Properties predicted by machine learning (not calculations).

compound; symmetry; functional; remark; result
IrTe₂/SiGe(110) interface; -; ML-r2SCAN with HSE06 band edges; this method failed a lab check; electron barrier 0.8 eV
ZnₓMg₁₋ₓTe (x = 0.875)/GaAs₁₋ₓSbₓ (x = 0.9375) heterostructure (substrate: GaSb(001)); -; ML-HSE06 with spin–orbit coupling; this method failed a lab check; electron barrier from the first layer into the second -0.7 eV
glassy Ge₆Sb₂₅Se₆₉ (at.%); -; ML-r2SCAN+rVV10; a learned potential made the glass; density 4.9 g/cm³
In₀.₄₃₇₅Ga₀.₅₆₂₅As₀.₈₇₅P₀.₁₂₅/GaP heterostructure (substrate: GaP(110)); -; ML-HSE06 with spin–orbit coupling; this method failed a lab check; hole barrier from the first layer into the second 0.9 eV
AlZr₃N₄; #156; ML-r2SCAN meta-GGA; -; phonon-limited resistivity at 300 K 52 μΩ cm
glassy Ge₃₆Te₁₁S₅₃ (at.%); -; ML-r2SCAN+rVV10; a learned potential made the glass; formation energy -0.2 eV/atom
bilayer RbRe₂O₄F₇; -; ML-r2SCAN+rVV10; this method failed a lab check; work of separation 0.29 J/m²
Rb₂KInF₆; #12; ML-r2SCAN meta-GGA; -; formation energy -3.0 eV per atom